Machine-learning estimates, not calculations

Formula  Functional  Remark  Ideal work of separation [J/m2]
film of SmSF(001) (P4/nmm) on BiOI(001) (P4/nmm)  ML-predicted r2SCAN+rVV10  -  0.39
Zr(0001) on PbF2(111) (fluorite structure)  ML-predicted r2SCAN+rVV10  this method failed a lab check: a work of adhesion's change between two substrates  2.27
film of Ta3AlC2(0001) (P63/mmc) on OsP2(010) (Pnnm)  ML-predicted r2SCAN+rVV10  this method failed a lab check: work of separation  5.64
Fm-3m Ir2P(110) on Fm-3m Ag(110)  ML-predicted r2SCAN+rVV10  -  2.72
V(110) bonded to CoSi(001) (FeSi type)  ML-predicted r2SCAN+rVV10  this method has passed no lab check, and failed one on pairs that react  4.96
film of Al(110) (Fm-3m) on Cu2MgSiSe4(010) (Pmn21)  ML-predicted r2SCAN+rVV10  this method failed a lab check: work of separation  0.76
film of LaNi2(100) (Fd-3m) on ZrO2(100) (Pca21)  ML-predicted r2SCAN+rVV10  this method failed a lab check: work of separation  1.98
film of ZrB12(110) (Fm-3m) on Hf(10-10) (P63/mmc)  ML-predicted r2SCAN+rVV10  -  5.12
film of ScB2(0001) (P6/mmm) on KInTe2(100) (I4/mcm)  ML-predicted r2SCAN+rVV10  this method failed a lab check: work of separation  1.8
film of PdHg(110) (P4/mmm) on Fe2O3(0001) (R-3c)  ML-predicted r2SCAN+rVV10  this method failed a lab check: work of separation  1.32
film of HfC(100) (Fm-3m) on Na3OCl(100) (Pm-3m)  ML-predicted r2SCAN+rVV10  this method failed a lab check: work of separation  1.88
film of NdNbO4(22-1) (C2/c) on Cu2HgSiSe4(010) (Pmn21)  ML-predicted r2SCAN+rVV10  -  0.78
film of Ru2Si(001) (Pnma) on CuAu(110) (P4/mmm)  ML-predicted r2SCAN+rVV10  -  3.05
film of LiPb(01-12) (R-3m) on HgCdO2(11-1) (C2/m)  ML-predicted r2SCAN+rVV10  this method failed a lab check: work of separation  1.24
film of Hf3Ge2(100) (P4/mbm) on Nb3Se4(10-10) (P63/m)  ML-predicted r2SCAN+rVV10  -  1.93
film of SrZn2P2(0001) (P-3m1) on La2O3(01-11) (P-3m1)  ML-predicted r2SCAN+rVV10  -  1.07